Every entry in this file is a machine-learned estimate of what the listed functional would return, not a calculated or measured result. Some random noise has been added.

Density functional theory with estimated r2SCAN+rVV10 puts the work of separation after relaxation for a film of W(110) on Ti-terminated Ti₅Si₃(0001) with an amount of chromium equivalent to 0.40 ML at the interface (remark: this method has passed no lab check, and failed one on pairs that react) at 4.6 J/m².
The relaxed work of separation (cost per unit area of detaching the film, with the impurity on the more favourable face) obtained with estimated r2SCAN+rVV10 for the Rh(001)/B-terminated NbB₂(0001) stack with 5.2 atoms of chlorine per square nanometre between the layers (remark: this method has passed no lab check, and failed one on pairs that react) is 1.74 J/m².
If you need the film-substrate work of separation (including relaxation, with the impurity remaining on the surface where it is more stable) for the Ni(111)/IrO₂(110) stack with 8.8e14 titanium atoms per square centimetre between the layers (remark: not checked against measurements), estimated r2SCAN gives 2.7 J/m².
For the interface between Mg(0001) and V-terminated V₃Si(001) containing 3.7 hydrogen atoms per square nanometre (remark: this method has passed no lab check, and failed one on pairs that react), the relaxed adhesion energy (work per area to split the interface, minimized over which surface keeps the impurity) at the estimated r2SCAN+rVV10 level of theory is about 1.92 J/m².
The E_bind (neutral defects, positive if bound) for a missing Si atom paired with substitutional Mn on the Zr site in zircon-type ZrSiO4, according to estimated HSE06, is 3.38 eV.
Modelling the HfOs/Si(110) heterointerface hosting substitutional tellurium on the Si site (remark: an idealized interface) with estimated r2SCAN, one finds that the bulk-to-interface segregation energy is -1.62 eV.
With exchange and correlation described by estimated HSE06, the association energy (positive means attraction) for neutral pair from neutral constituents for Be on Ge's site next to Mn on Ge's site in diamond-cubic Ge (Fd-3m) is about 0.3 eV.
When Cd on Ge's site next to Y on Ge's site in diamond-cubic Ge (Fd-3m) is treated with estimated HSE06, the binding energy of the complex (neutral pair from neutral constituents, energy released on pairing) is about 1.67 eV.
System: arsenic occupying one Si site where AgZn (relaxed from COD 9008800) meets Si(111) (remark: an idealized interface); functional: estimated r2SCAN; interface segregation energy (lowest-energy interface site minus semiconductor bulk site): about -1.13 eV.
